Crystal & Symmetry & Case & Method & Remark & Result \\
\hline
Sn$_{2}$HfMg$_{2}$Se$_{8}$ & No. 4 & - & ML-G0W0 with spin-orbit coupling & - & predicted band gap E$_{g}$ 1.58 eV \\
HfN deposited on AlGaSb$_{2}$(001) & - & - & ML-r2SCAN with HSE06 band edges & this method failed a lab check & Schottky barrier height for electrons 0.61 eV \\
Sn$_{2}$Nb$_{3}$Ta$_{3}$ & No. 155 & - & ML-r2SCAN & - & formation energy from the elements -0.14 eV atom⁻¹ \\
SiC$_{2}$N$_{4}$(100) [Pn$\bar{3}$m] with a Sr(10$\bar{1}$0) [P6$_{3}$/mmc] overlayer, coincidence cell 2 & - & - & ML-r2SCAN+rVV10 with HSE06 band edges & this method failed a lab check & Schottky barrier height for electrons 1.83 eV \\
Y$_{8}$Te(101) surface & No. 139 & - & ML-r2SCAN & - & work function φ 3.11 eV \\
HfZr2Nb4Mo & C2/m & (11-1) surface & ML-r2SCAN & - & surface energy 2.11 J/m2 \\
CuCl(110) [F$\bar{4}$3m]/BeS(100) [F$\bar{4}$3m] stack & - & - & ML-r2SCAN+rVV10 & this method failed a lab check & ideal work of separation 0.74 J/m2 \\
Pd$_{3}$Ba gate electrode on amorphous HfSiO$_{4}$ & - & - & ML-r2SCAN & a learned potential made the glass; this method failed a lab check & effective work function of the metal on the dielectric 3.90 eV \\
Bi$_{4}$CoMnLa$_{2}$ & No. 139 & - & ML-r2SCAN+rVV10 & - & predicted band gap E$_{g}$ 0.00 eV \\
padmaite (PdBiSe) & - & - & ML-r2SCAN+rVV10 & - & predicted band gap E$_{g}$ 0.00 eV \\
Ga$_{2}$YLaO$_{6}$(021) surface & No. 15 & from the bulk band edges & ML-HSE06 & - & valence band maximum below the vacuum level 7.42 eV \\
Co$_{3}$Mo gate electrode on amorphous HfSiO$_{4}$ & - & - & ML-r2SCAN & a learned potential made the glass; this method failed a lab check & effective work function of the metal on the dielectric 4.41 eV \\
Ag$_{2}$BeSiS$_{4}$ & I-4, no. 82 & substitutional N on the S site & ML-DD-RSH-CAM & further charges may be stable & charge-state transition level (0/-) referenced to the VBM 0.77 eV \\
MgGeO3 & P21/m & (001) surface, from the bulk band edges & ML-HSE06 & - & valence band maximum below the vacuum level 8.66 eV \\
TiNb4C4 & Cm & - & ML-r2SCAN & - & mean linear CTE at 300 K 5.1 ×10⁻⁶ K⁻¹ \\
Zn$_{2}$CaSb$_{2}$ & No. 164 & interstitial calcium (Ca$_\text{i}$) diffusion, path: the easiest & ML-r2SCAN on a learned potential's paths & - & E$_{mig}$ 0.90 eV \\
CsYZnTe3 & Cmcm & - & ML-r2SCAN & - & electron band mass 0.54 m_e \\
Sb$_{32}$Te$_{68}$ glass (at.%) & - & - & ML-HSE06 & a learned potential made the glass & predicted band gap E$_{g}$ excluding band-tail states 1.13 eV \\
Sn$_{2}$CuTi & No. 129 & - & ML-r2SCAN & - & bulk modulus B$_{0}$ 97 GPa \\
HgCd$_{3}$Te$_{4}$ & No. 215 & interstitial tellurium (Te$_\text{i}$) diffusion, path: the easiest & ML-HSE06 on a learned potential's paths & - & E$_{mig}$ 0.27 eV \\
Be12Mo3WN16 & R3m & - & ML-r2SCAN+rVV10 & - & formation energy from the elements -1.03 eV atom⁻¹ \\
Mo$_{2}$ScO$_{6}$ & No. 4 & - & ML-HSE06 & - & optical permittivity ε$_{opt}$ 6.94 \\
VMg$_{2}$O$_{4}$ & No. 74 & carbon atom occupying an oxygen lattice site (C$_\text{O}$) & ML-HSE06 & further charges may be stable & charge-state transition level (0/-) referenced to the VBM 2.00 eV \\
Rh (rhodium metal) & No. 225 & (111) surface & an ML model of the study of adsorption in HSE06+D4 (starting from r2SCAN's structures) & - & HSE06+D4 adsorption energy of nitrogen -0.42 eV \\
Zr$_{3}$Y$_{2}$Si$_{4}$(10$\bar{1}$) surface & No. 14 & - & ML-r2SCAN & - & work function φ 3.44 eV \\
Zn$_{4}$MgS$_{5}$ & No. 160 & Zn and Mg on each other's sites, charge: 0 & ML-r2SCAN+rVV10 & - & close anti-site pair energy -0.17 eV \\
GaCl3 & Cmce & - & ML-r2SCAN & - & G-modulus 5.0 GPa \\
Pnma ZrGe(110) on Pnma MoO3(100) & - & - & ML-r2SCAN+rVV10 with HSE06 band edges & this method failed a lab check & Schottky barrier height for electrons 0.23 eV \\
BiNi$_{2}$HfBaSb & No. 115 & - & ML-HSE06 & - & predicted band gap E$_{g}$ 0.29 eV \\
BiPd$_{2}$Y(111) surface & No. 225 & - & ML-RPBE & - & adsorption energy of OH calculated with the RPBE functional -0.87 eV \\
Ag$_{49}$CuMg$_{7}$La$_{2}$Sr$_{14}$ & No. 115 & - & ML-r2SCAN & - & intraband plasma energy at the r2SCAN level 3.47 eV \\
Be$_{2}$BaSb$_{2}$ & No. 164 & - & ML-r2SCAN+rVV10 & - & formation energy from the elements -0.42 eV atom⁻¹ \\